Estimates, from a fitted model

# ML-estimated heat conductivity [W/(m K)]
AlGa<sub>0.02</sub>Sb<sub>0.98</sub> 29
CuBiSBr2 0.73
Ag<sub>5</sub>RbTe<sub>3</sub> 0.19
Ir<sub>0.5</sub>Co<sub>0.5</sub>O<sub>2</sub> 13